Zr2TlV2Hg11Sb2 (Pnma), neutral V vacancy, V-rich | ML-r2SCAN | formation enthalpy: 0.76 eV
cubic ordered In0.25Ga0.75Sb (P-43m), neutral In vacancy (VIn), in the indium-rich limit | ML-r2SCAN+rVV10 | formation enthalpy: 2.26 eV
hexagonal CdIn2Na2Se11Th4 (P-6m2), neutral Se vacancy (VSe), in the selenium-rich limit | ML-r2SCAN+rVV10 | formation enthalpy: 3.18 eV
tetragonal Ba2IrO4 (I4_1/acd), neutral O vacancy (VO), in the oxygen-rich limit | ML-r2SCAN | formation enthalpy: 3.17 eV
orthorhombic BaErLiS3 (Cmcm), neutral S vacancy (VS), in the sulfur-rich limit | ML-r2SCAN | formation enthalpy: 4.82 eV
orthorhombic Al2N3Sc (Immm), neutral N vacancy (VN), in the nitrogen-rich limit | ML-r2SCAN | formation enthalpy: 4.12 eV
rhombohedral CaMoO6Zn2 (R3), neutral O vacancy (VO), in the oxygen-rich limit | ML-r2SCAN | formation enthalpy: 4.14 eV
rhombohedral Cd2O16Zr7 (R-3), neutral O vacancy (VO), in the oxygen-rich limit | ML-r2SCAN | formation enthalpy: 4.96 eV